A fitted model's guesses for possibly hypothetical materials (not first-principles results):

Mg<sub>2</sub>Ni<sub>3</sub>Zn<sub>2</sub> intermetallic (C2/m); ML-DFT-r2SCAN; plasma frequency: 5.22 eV
rubidium copper palladium telluride Rb<sub>3</sub>Cu<sub>2</sub>PdTe<sub>6</sub> (C2/m); ML-r²SCAN+rVV10; plasma frequency: 2.18 eV
BaMgRhZn<sub>2</sub> intermetallic (P4/mmm); ML-DFT-r2SCAN; plasma frequency: 4.06 eV
ScHf<sub>4</sub>Pt intermetallic (F-43m); ML-DFT-r2SCAN; plasma frequency: 1.80 eV
hafnium tantalum niobium germanide Hf<sub>2</sub>TaNbGe<sub>2</sub> (Immm); ML-DFT-r2SCAN; plasma frequency: 4.15 eV
YPdCu intermetallic (P-6m2); ML-DFT-r2SCAN; plasma frequency: 5.06 eV
Co<sub>3</sub>Cu<sub>2</sub>Ga<sub>2</sub> intermetallic (C2/m); ML-DFT-r2SCAN; plasma frequency: 4.81 eV
LaTbY5In3Si (Cmmm); ML-DFT-r2SCAN; plasma frequency: 2.02 eV
VFe<sub>4</sub>Cu intermetallic (F-43m); ML-DFT-r2SCAN; plasma frequency: 3.81 eV
Ru<sub>3</sub>Ga intermetallic (C2); ML-DFT-r2SCAN; plasma frequency: 3.14 eV
Al<sub>13</sub>V<sub>15</sub>Ga<sub>3</sub>Cu<sub>3</sub> intermetallic (I4/mmm); ML-DFT-r2SCAN; plasma frequency: 2.17 eV
Ga2BaCl2 (C2/m); ML-DFT-r2SCAN; plasma frequency: 1.06 eV
NiAu<sub>2</sub>Zn intermetallic (P4/mmm); ML-DFT-r2SCAN; plasma frequency: 5.13 eV
zinc platinum oxide ZnPt<sub>3</sub>O<sub>4</sub> (P4/mbm); ML-r²SCAN, from the Fermi surface; average unscreened plasma frequency: 2.29 eV
strontium titanium platinum antimonide Sr<sub>2</sub>TiPt<sub>3</sub>Sb<sub>4</sub> (P-4m2); ML-DFT-r2SCAN; plasma frequency: 3.02 eV
Ca<sub>2</sub>TaSn<sub>4</sub>Mo intermetallic (Pmm2); ML-DFT-r2SCAN; plasma frequency: 2.67 eV
lanthanum gold aluminum germanide La<sub>2</sub>Au<sub>4</sub>Al<sub>3</sub>Ge (P-4m2); ML-DFT-r2SCAN; plasma frequency: 4.53 eV
La<sub>4</sub>Sn<sub>3</sub>Pd<sub>5</sub>Rh<sub>7</sub> intermetallic (Cm); ML-DFT-r2SCAN; plasma frequency: 2.41 eV
Ca<sub>5</sub>IrAg<sub>4</sub> intermetallic (Fm-3m); ML-DFT-r2SCAN; plasma frequency: 4.72 eV
N<sub>3</sub>Nb<sub>3</sub>O (I-43m); ML-DFT-r2SCAN; plasma energy ħω_p (r2SCAN): 1.88 eV
CaF<sub>2</sub>SbSr (I4mm); ML-DFT-r2SCAN; plasma frequency: 4.71 eV
Ag3In2Ga2 (C2/m); ML-DFT-r2SCAN; plasma frequency: 6.63 eV
Y2Mg7Zr6Zn (P4/mmm); ML-DFT-r2SCAN; plasma frequency: 2.45 eV
Au<sub>8</sub>CuInPd<sub>5</sub>Sc<sub>4</sub> (Cmmm); ML-DFT-r2SCAN; plasma frequency: 4.13 eV